{"formula": "CuOs on amorphous HfO2 with 2 O/nm² between them", "xc": "ML-DFT (r2SCAN)", "remark": "a learned potential made the glass", "work of separation with slabs frozen at the interface geometry [J m-2]": 2.2}
{"formula": "largely disordered N3Pt on amorphous Al2O3", "xc": "ML-DFT (r2SCAN)", "remark": "a learned potential made the glass", "work of separation with slabs frozen at the interface geometry [J m-2]": 1.5}
{"formula": "Sr3Tc on amorphous Al2O3", "xc": "ML-DFT (r2SCAN)", "remark": "a learned potential made the glass", "work of separation with slabs frozen at the interface geometry [J m-2]": 2.4}
{"formula": "Rh₃Be on an amorphous SiO₂ substrate", "xc": "ML-DFT (r2SCAN)", "remark": "a learned potential made the glass", "work of separation with slabs frozen at the interface geometry [J m-2]": 0.9}